Properties predicted by machine learning.

crystal & space group & functional & shear modulus G [GPa] \\
\hline
monoclinic Ag-Zn-Al compound Ag$_4$ZnAl$_2$ & C2/m & ML-DFT-r2SCAN & 32.1 \\
orthorhombic Mn-Ru-Pd compound Mn$_2$RuPd & Cmmm & ML-DFT-PBEsol & 112 \\
hexagonal Pd$_6$GaSb$_2$ (palladium gallium antimonide) & P$\bar{6}$2m & ML-DFT-r2SCAN & 35.4 \\
hexagonal W$_3$IrAl$_3$Si$_2$ (tungsten iridium aluminum silicide) & P$\bar{6}$2m & ML-DFT-r2SCAN & 97 \\
tetragonal Sn$_6$RuWO$_7$ (tin ruthenium tungsten oxide) & I4mm & ML-DFT-r2SCAN & 43.3 \\
CuMnSn2Te5 & Cmc21 & ML-r2SCAN+rVV10 & 11.9 \\
monoclinic Mg$_7$Sb$_5$ (magnesium antimonide) & C2/m & ML-DFT-r2SCAN & 13.8 \\
triclinic NSb$_8$Sc$_9$ & P1 & ML-DFT-r2SCAN & 36.6 \\